Output of a DFT surrogate for known or invented materials (not simulated directly):

Within ML-r²SCAN shifted to the HSE06 gap, Fr2K6FeAg4Ru3F24 (C2) is found to have a birefringence at long wavelengths of 0.03.